These calculated values have been blurred a little, so none is exact

Q: What does approximate HSE06 give for a S–S defect pair (S_O–S_O) in monoclinic HfO2 (remark: a level of S_O–S_O may be missing)?
A: The complex binding energy for (S_O-S_O)^{4+} from S_O^{2+} + S_O^{2+} (> 0 is attractive) is 0.42 eV.